crystal & space group & system & functional & remark & result \\
\hline
Tc2Ti2O11 & R-3m & (0001) surface & ML-r²SCAN+rVV10 & - & ionization energy 8.70 eV \\
tetragonal intermetallic Pt$_{8}$La & I4/mmm & - & ML-DFT-r2SCAN & - & compression modulus 215 GPa \\
P63/mcm Ti5Si3(10-10) on Pm-3m LiTl(110) & - & - & ML-r²SCAN+rVV10 & this method failed a lab check & ideal work of separation 2.30 J/m² \\
P-3m1 MgCl2(0001) on I-42d CuBSe2(110) & - & - & ML-r²SCAN+rVV10 & this method failed a lab check & ideal work of separation 0.17 J/m² \\